Neural-network predictions for known or invented materials (not simulated directly):

| Formula | Theory | Remark | Energy of formation [eV/atom] |
|---|---|---|---|
| a-Ge-Al-Mg-O (cation ratio Ge:Al:Mg = 46:44:10) | ML-r2SCAN meta-GGA | a learned potential made the glass | -2.59 |